Neural-network predictions for possibly hypothetical materials (not first-principles results):

[ML-r2SCAN] Sc₅Ge₂Sb in I4/mcm, tetragonal: predicted band gap = 0.0 eV
[ML-r2SCAN+rVV10] Sc₃Te₂Se in P-3m1, trigonal: bulk modulus = 77 GPa
[an ML model of a dielectric-dependent hybrid with spin–orbit coupling] interface of Ba₀.₅Sr₀.₅Sn₀.₂₅Ge₀.₇₅O₃ with Ba₀.₅Sr₀.₅Sn₀.₂₅Ti₀.₇₅O₃, pseudomorphic on PrScO₃(001) (remark: this method failed a lab check): electron barrier from the first layer into the second = 1.5 eV
[ML-r2SCAN, quasi-harmonic to first order] La4Nd8Sb9 in I-43d: mean linear thermal expansion at 300 K by r2SCAN = 12 10⁻⁶/K